Values estimated by a neural network for possibly hypothetical materials.

crystal, theory, remark, tensile modulus [GPa]
glassy Ta0.71B0.29, ML-r²SCAN, a learned potential made the glass; the modulus is about 15% above a fully relaxed glass's, 220
glassy Nb0.76Co0.16Ge0.08, ML-r²SCAN, a learned potential made the glass; the modulus is about 15% above a fully relaxed glass's, 124
amorphous Hf73Ga15Pd12 oxide, ML-r²SCAN+rVV10, a learned potential made the glass, 137
"glassy Zr–Ca–W (70 at.% Zr, 20 at.% Ca and 10 at.% W)", ML-r²SCAN, a learned potential made the glass; the modulus is about 15% above a fully relaxed glass's, 47.8
Nb0.49W0.19Ta0.17Ti0.15O2.52 glass, ML-r²SCAN+rVV10, a learned potential made the glass, 62
Al0.38Ga0.19Te0.1Se0.33 glass, ML-r²SCAN+rVV10, a learned potential made the glass, 54
Nb0.51La0.28Pb0.21O1.905 glass, ML-r²SCAN+rVV10, a learned potential made the glass, 60
amorphous B56Al44 at 2.437 g/cm³, ML-r²SCAN+rVV10, a learned potential made the glass, 201
Pb0.54La0.46O1.23 glass, ML-r²SCAN+rVV10, a learned potential made the glass, 42.9
amorphous Te42Sb19Si6Se33, ML-r²SCAN+rVV10, a learned potential made the glass, 17.6
Hf0.55Si0.23B0.11Ti0.11O1.945 glass, ML-r²SCAN+rVV10, a learned potential made the glass, 108
Al0.51Ta0.23Zr0.18Si0.08O1.86 glass, ML-r²SCAN+rVV10, a learned potential made the glass, 125